Estimated by a model fitted to DFT

ML-predicted r2SCAN+rVV10 run on TaN(10-11) [P-62m]/tetragonal AgTcO4(001) interface (remark: this method failed a lab check: work of separation) finished: work of separation = 2.6 J/m²
ML-predicted r2SCAN+rVV10 run on cubic V(110)/hexagonal WC(10-11) interface finished: work of separation = 5.4 J/m²
ML-predicted r2SCAN+rVV10 run on cubic Ti3AlN(110)/cubic SrF2(110) interface (remark: this method failed a lab check: work of separation) finished: work of separation = 1.6 J/m²
ML-predicted r2SCAN+rVV10 run on CoAl(110) bonded to SnO(001) (litharge type) (remark: this method failed a lab check: a work of adhesion's change between two substrates) finished: work of separation = 1.4 J/m²
ML-predicted r2SCAN+rVV10 run on cubic Rh(111)/cubic AgI(110) interface (remark: this method failed a lab check: work of separation) finished: work of separation = 1.1 J/m²
ML-predicted r2SCAN+rVV10 run on cubic Cu(100)/monoclinic SrAl4O7(100) interface (remark: this method failed a lab check: work of separation) finished: work of separation = 0.8 J/m²
ML-predicted r2SCAN+rVV10 run on tetragonal Hf3Ge(100)/cubic Co(100) interface finished: work of separation = 4.1 J/m²
ML-predicted r2SCAN+rVV10 run on cubic MgCu2(100)/rhombohedral NiS(02-21) interface finished: work of separation = 2.1 J/m²
ML-predicted r2SCAN+rVV10 run on tetragonal W5Si3(110)/tetragonal Ba2PbO4(112) interface (remark: this method failed a lab check: work of separation) finished: work of separation = 3.2 J/m²
ML-predicted r2SCAN+rVV10 run on cubic La(100)/orthorhombic Ca2Si(001) interface (remark: this method failed a lab check: work of separation) finished: work of separation = 1.3 J/m²
ML-predicted r2SCAN+rVV10 run on Fdd2 Y3Ge5(010) on P63/mmc Re(10-10) finished: work of separation = 3.2 J/m²
ML-predicted r2SCAN+rVV10 run on hexagonal SrAgP(10-10)/cubic LaN(100) interface finished: work of separation = 0.9 J/m²